Machine-learning estimates, not calculations

At the ML-estimated r2SCAN+rVV10 level, Fm-3m AcH2(110) on P63/mmc InGaO3(11-20) (remark: this method failed a lab check: work of separation) shows a separation work of 2.41 J/m2.

According to ML-estimated r2SCAN+rVV10, a HfSi2(010)/Sr2B2O5(001) stack (remark: this method failed a lab check: work of separation) has a separation work of 1.17 J/m2.

At the ML-estimated r2SCAN+rVV10 level, a MoC(10-10)/Li2S(111) stack (remark: this method failed a lab check: work of separation) shows a separation work of 0.65 J/m2.

At the ML-estimated r2SCAN+rVV10 level, a ferroelectric orthorhombic HfO2(210)/cubic ZrO2(110) stack shows a separation work of 2.19 J/m2.

At the ML-estimated r2SCAN+rVV10 level, R-3m Sr3V2O8(01-12) on Pnma Sb2S3(100) shows a separation work of 0.41 J/m2.

According to ML-estimated r2SCAN+rVV10, a Ti2O3(0001)/TiRe(111) stack has a separation work of 3.05 J/m2.

At the ML-estimated r2SCAN+rVV10 level, a Ti2AlN(10-10)/GeS(100) stack (remark: this method failed a lab check: work of separation) shows a separation work of 0.88 J/m2.

According to ML-estimated r2SCAN+rVV10, a Ni2Si(101)/Ir3Si4(100) stack has a separation work of 3.56 J/m2.

According to ML-estimated r2SCAN+rVV10, Fm-3m Pt(111) on Fddd TiGe2(010) has a separation work of 3.77 J/m2.

At the ML-estimated r2SCAN+rVV10 level, a Nb(110)/Co2MnGa(110) stack shows a separation work of 4.57 J/m2.

At the ML-estimated r2SCAN+rVV10 level, P-6m2 NbN(10-12) on Cmcm ZrGe2(010) shows a separation work of 3.8 J/m2.

At the ML-estimated r2SCAN+rVV10 level, a CrB4(100)/W2B(101) stack shows a separation work of 5.52 J/m2.

According to ML-estimated r2SCAN+rVV10, the delafossite-type PtCoO2(11−20)/Zr(0001) interface (remark: this method has passed no lab check, and failed one on pairs that react) has an ideal work of separation (W_sep) of 5.01 J/m2.

According to ML-estimated r2SCAN+rVV10, a Pm(0001)/K2SO4(100) stack (remark: this method failed a lab check: work of separation) has a separation work of 0.6 J/m2.

According to ML-estimated r2SCAN+rVV10, Cmcm SrSn(010) on F-43m BAs(110) (remark: this method failed a lab check: work of separation) has a separation work of 0.83 J/m2.

According to ML-estimated r2SCAN+rVV10, a LaPt2(100)/cubic PbTiO3(100) stack (remark: this method failed a lab check: work of separation) has a separation work of 2.04 J/m2.

At the ML-estimated r2SCAN+rVV10 level, a MoSi2(101)/Ta(110) stack shows a separation work of 4.62 J/m2.

At the ML-estimated r2SCAN+rVV10 level, the lithium niobate-type LiNbO3(11−20)/Li(110) interface (remark: this method failed a lab check: a work of adhesion's change between two substrates) shows an ideal work of separation (W_sep) of 1.69 J/m2.

At the ML-estimated r2SCAN+rVV10 level, a Ho2O2Se(0001)/MnPS3(001) stack shows a separation work of 0.36 J/m2.

According to ML-estimated r2SCAN+rVV10, a Li(111)/YCu5(11-21) stack has a separation work of 1.92 J/m2.

At the ML-estimated r2SCAN+rVV10 level, a LiRhO2(10-14)/Cu2CdSiTe4(001) stack shows a separation work of 0.91 J/m2.

According to ML-estimated r2SCAN+rVV10, a HfTe2(0001)/BaZnO2(10-10) stack (remark: this method failed a lab check: work of separation) has a separation work of 0.42 J/m2.

At the ML-estimated r2SCAN+rVV10 level, a NbIr3(110)/BP(110) stack (remark: this method failed a lab check: work of separation) shows a separation work of 3.88 J/m2.

According to ML-estimated r2SCAN+rVV10, Cmc21 Ge2ON2(110) on P41212 SiO2(101) has a separation work of 2.46 J/m2.

According to ML-estimated r2SCAN+rVV10, I4/mmm TiGa3(101) on Pnma GeS(001) (remark: this method failed a lab check: work of separation) has a separation work of 0.8 J/m2.

At the ML-estimated r2SCAN+rVV10 level, P4/mmm CoPt(100) on Pnma Ca3AsN(100) (remark: this method failed a lab check: work of separation) shows a separation work of 2.44 J/m2.

According to ML-estimated r2SCAN+rVV10, a TbMg(100)/YAg(111) stack has a separation work of 2.2 J/m2.

At the ML-estimated r2SCAN+rVV10 level, a TiSi2(010) [Cmcm]/MgIn2S4(100) stack (remark: this method failed a lab check: work of separation) shows a separation work of 1.63 J/m2.

According to ML-estimated r2SCAN+rVV10, an Al(100)/PaN(100) stack has a separation work of 1.96 J/m2.

At the ML-estimated r2SCAN+rVV10 level, a GdTaO4(010)/TlInSe2(100) stack shows a separation work of 0.44 J/m2.

At the ML-estimated r2SCAN+rVV10 level, a PrMg2(111)/SrMg2Bi2(0001) stack (remark: this method failed a lab check: work of separation) shows a separation work of 1.3 J/m2.

At the ML-estimated r2SCAN+rVV10 level, Pna21 CdP2(100) on Pnna SnWO4(010) shows a separation work of 0.68 J/m2.